a-TiO2 gate dielectric on Ge7Sn by ML-r2SCAN with hybrid band edges (remark: a learned potential made the glass; this method failed a lab check) -> electron barrier 1.41 eV
Ca3WO6 in R-3, interstitial H, in the growth that favours it most by ML-r2SCAN with HSE06 band edges (remark: further charges may be stable) -> formation energy with Fermi level in mid gap 0.20 eV
hexagonal ThTa3Te12Ru3Rh5 in #191 by ML-r2SCAN meta-GGA -> bulk modulus 111 GPa
AgMg(110) on WSi2(110) (molybdenum disilicide structure) by ML-r2SCAN+rVV10 (remark: this method failed a lab check) -> work of separation 2.27 J/m²
amorphous Si–Y–B–O (16.2 at.% Si, 14.7 at.% Y, 5.9 at.% B and 63.2 at.% O) by ML-r2SCAN+rVV10 (remark: a learned potential made the glass) -> density 3.60 g/cm³
RbTl2BSe3 in P21/m by ML-r2SCAN+rVV10 -> hole mass 0.68 m_e
Pm-3m NiAl(110) with a Pm-3m HoRh(110) overlayer by ML-r2SCAN+rVV10 (remark: this method failed a lab check) -> work of separation 3.12 J/m²
amorphous Se62Y38 oxide by an ML model of a learned potential -> density 4.12 g/cm³